These calculated values have been blurred a little, so none is exact

4H-SiC (P63mc), F on C's site / approximate HSE / transition level above valence band (+3/+1) 0.93 eV
hexagonal BN, complex formed by an O atom occupying a N lattice site and an O atom occupying a N lattice site / approximate HSE / transition level above valence band (0/-1) 5.1 eV
monoclinic HfO2 (P21/c), interstitial Cu / approximate HSE / transition level above valence band (+2/+1) 2.65 eV
Mg1 O1, complex formed by a B atom occupying a Mg lattice site and a Na atom occupying a Mg lattice site / approximate HSE / transition level above valence band (-1/-2) 6.51 eV